Estimated by a model fitted to DFT

Zr on the Hf site paired with a K_i interstitial in polar orthorhombic HfO2 was studied in surrogate HSE06 (remark: shallow levels aren't counted), where its CBM-referenced depth of ε(+1/0) equals 0.77 eV.
Within ML-HSE06, the As_Zn-S_O pair in wurtzite ZnO is found to have a binding energy (positive if they attract) (between neutral defects) of 0.29 eV.
The Mo_Ga-Si_Ga complex in wurtzite GaN (P63mc) was studied in estimated HSE06 (remark: shallow levels aren't counted), where its transition level for +4/+3 relative to the VBM equals 0.29 eV.
Within ML-predicted HSE06, one K atom in place of a host Ge atom adjacent to a single F atom replacing O in rutile GeO2 (P42/mnm) (remark: shallow levels aren't counted) is found to have a +2/+1 ionization level above the VBM of 0.32 eV.